Machine-learning estimates, not calculations

1. MoO$_3$(100)/YScO$_3$(001): ML-predicted r2SCAN+rVV10 work of separation W$_{sep}$ 0.8 J m⁻²
2. Ta(110) on TiAl-ended Ti$_3$AlC(111) (antiperovskite type): ML-predicted r2SCAN+rVV10 (remark: this method has passed no lab check, and failed one on pairs that react) work of separation W$_{sep}$ 4.7 J m⁻²
3. WN(0001)/BaNbO$_3$(100): ML-predicted r2SCAN+rVV10 work of separation W$_{sep}$ 3.3 J m⁻²
4. ThRh$_3$(100)/TlBr(110): ML-predicted r2SCAN+rVV10 (remark: this method failed a lab check: work of separation) work of separation W$_{sep}$ 1.7 J m⁻²
5. RhTe(10$\bar{1}$0)/ErSb(100): ML-predicted r2SCAN+rVV10 work of separation W$_{sep}$ 0.8 J m⁻²
6. Ti$_5$Si$_3$(10$\bar{1}$0)/Cu$_2$GeS$_3$(010): ML-predicted r2SCAN+rVV10 (remark: this method failed a lab check: work of separation) work of separation W$_{sep}$ 3.2 J m⁻²
7. TiSi$_2$(001) [Cmcm]/PbS(110): ML-predicted r2SCAN+rVV10 (remark: this method failed a lab check: work of separation) work of separation W$_{sep}$ 0.9 J m⁻²
8. LuS(100)/Zr$_3$Ge(100): ML-predicted r2SCAN+rVV10 work of separation W$_{sep}$ 2.3 J m⁻²
9. TlCl(110)/LiBr(110): ML-predicted r2SCAN+rVV10 work of separation W$_{sep}$ 0.6 J m⁻²
10. HfTe$_3$(001)/SrN$_6$(001): ML-predicted r2SCAN+rVV10 (remark: this method failed a lab check: work of separation) work of separation W$_{sep}$ 0.2 J m⁻²
11. Rh(100)/cubic GaN(110): ML-predicted r2SCAN+rVV10 (remark: this method failed a lab check: work of separation) work of separation W$_{sep}$ 2.9 J m⁻²
12. Pm-3m Ti3InN(100) on C2/m Ga4GeO8(20-1): ML-predicted r2SCAN+rVV10 (remark: this method failed a lab check: work of separation) work of separation W$_{sep}$ 1.1 J m⁻²